Neural-network predictions for real and hypothetical materials.

ML-r²SCAN predicts that CaBrN [C2] has an energy separation between the two highest valence bands of 0.281 eV.

ML-r²SCAN predicts that Y4LaRh [F-43m] has an average sound speed v_avg of 2.22 km/s.

ML-r2SCAN+rVV10 gives SrZr2SbN [C2/c] an imaginary part of the interband dielectric function at 3 eV of 10.1.

ML-r2SCAN+rVV10 predicts that RbNaBeBr4 [P21/m] has an energy separation between the two highest valence bands of 0.023 eV.

ML-r2SCAN+rVV10 predicts that Tl5GeBr4Cl9 [P21] (at 300 kelvin) has a percentage contribution of tunneling to thermal conductivity of 47.8.

ML-r²SCAN predicts that Zr7C2Sn3 [Cmmm] has an E_coh with spin-orbit coupling of 5.94 eV atom⁻¹.

ML-r²SCAN predicts that Ta3Ga2Ge5 [P-4m2] has a cohesion energy of 5.03 eV atom⁻¹.

ML-r²SCAN predicts that Rb4Np3Nb4MoO24 [Imma] has a conduction-band effective mass along c of 2.77 m0.

ML-r2SCAN+U predicts that KScZnCr2F11 [P21/c] has an elastic stiffness constant C11 of 92 GPa.

ML-r2SCAN+rVV10 predicts that CsIn2GeSb [R3m] has a cohesion energy of 2.87 eV atom⁻¹.

ML-r²SCAN gives K32Ba18Li16N3 [Im-3m] an elastic stiffness constant C44 of 2.1 GPa.

ML-r²SCAN predicts that SrTiIr2 [I4/mmm] has a mean atomic volume of 19.5 A^3/atom.

ML-r²SCAN gives C8H9Si3Ir3 [P21] a r2SCAN E_g w/o SOC of 1.59 eV.

ML-r2SCAN+rVV10 predicts that Pm-3m KMgF3(100) on Pnma Ba3GeO(010), fit 2 has a dipole potential step across the interface of 0.45 eV.

ML-r2SCAN+rVV10 predicts that 61ZnO·27ZrO2·8BaO·4SiO2 glass (remark: a learned potential made the glass) has a mean bond length of 2.120 Å.

ML-r²SCAN predicts that Sr2In3Au2 [C2/m] has an imaginary part of the interband dielectric function at 1.25 eV of 30.6.